crystal, space group, case, method, remark, result
PdPb2S4, Fdd2, -, ML-DFT-HSE06, -, estimated band gap 1.05 eV
Ga4SnO7, Pmn21, Sb on Sn's site, ML-r2SCAN with HSE06 band edges, further charges may be stable, transition level above valence band (+1/0) 2.86 eV
interface of Mg0.25Cd0.75Se with In0.9375Al0.0625As0.875Sb0.125 on a (110) GaSb substrate, -, -, ML-HSE06 + SOC, this method failed a lab check, hole barrier from the first layer into the second -1.18 eV
MgCd3S4, Fm-3m, "S migration by the vacancy mechanism, charge: -2, path: the easiest", ML-r2SCAN on a learned potential's paths, -, migration barrier 1.16 eV
MgZnTe2, Pmn21, (110) surface, ML-r2SCAN+rVV10, -, ionization energy 5.83 eV
Nb7PdSe, P4/nmm, -, ML-DFT-r2SCAN, -, formation energy -0.25 eV/atom
K2Co3S4, "Ibam, orthorhombic", "(110) slab, from the bulk band edges", ML-DFT-r2SCAN, -, ionization energy 4.49 eV
Bi2ZnZrO6, "R3, rhombohedral", substitutional Cr on the Zr site, ML-DFT-HSE06, further charges may be stable, transition level above valence band (+1/0) 1.08 eV